Machine-learning estimates, not calculations

Calculations on the N–Hf complex (N_i–Hf_In) in InP with surrogate HSE06 hybrid DFT (remark: shallow levels aren't counted) yield a charge-state transition level (0/+) referenced to the VBM of 0.43 eV.